crystal  functional  work per unit area to rigidly separate the interface [J m⁻²]
VS2–1L-MoTe2 interface  ML-r2SCAN+rVV10  0.35
TiTe2–1L-ZrS3 interface  ML-r2SCAN+rVV10  0.28
Au (110)–1L-SnO interface  ML-r2SCAN+rVV10  1.25
Cr (110)–1L-MoS2 interface  ML-r2SCAN+rVV10  2.08